These calculated values have been blurred a little, so none is exact.

At the approximate dielectric-dependent hybrid + spin-orbit coupling level, the conduction band step from the first layer to the second layer for the β-AlIn0.25Ga0.75O3/β-Al0.25Ga1.75O3 heterojunction, coherently strained to (−201)-oriented β-Al1.25Ga0.75O3 is -0.40 eV.
In the case of S migration by the vacancy mechanism in TaN (P-6m2, WC-type, on N's site, paired with a vacancy of N), the highest saddle-point energy for solute jumps from approximate r2SCAN is about 4.14 eV.
Within approximate r2SCAN, the upper limit of the migration energy for three-dimensional diffusion for Ag migration by the interstitial mechanism in BeO (P63mc, wurtzite, charge 0, unpaired electrons: 1) comes to 1.67 eV.
In the approximate r2SCAN+rVV10 with HSE06 band edges description of HfS3/MoSi2N4 bilayer, the conduction band step from the bottom layer to the top layer is -1.01 eV.
